# Values estimated by a neural network for materials that may not exist

Sr2Ca6Nb3VO18 (P-1) was studied in ML-DFT-r2SCAN, where its single-crystal elastic constant C11 equals 218 GPa.
Within ML-DFT-r2SCAN, LaCu3 (Pm-3m) is found to have a single-crystal elastic constant C11 of 122 GPa.
BaCo3(PO4)3 (Imma) was studied in ML-r2SCAN+U, where its single-crystal elastic constant C11 equals 187 GPa.
Within ML-DFT-r2SCAN, La4In10Rh7 (Immm) is found to have a single-crystal elastic constant C11 of 141 GPa.